Values estimated by a neural network for materials that may not exist (not first-principles results).

When tetragonal ordered ScIn$_{0.5}$Ga$_{0.5}$ (space group P4/mmm) is calculated with ML-r2SCAN meta-GGA, the ħω_p is 3.9 eV.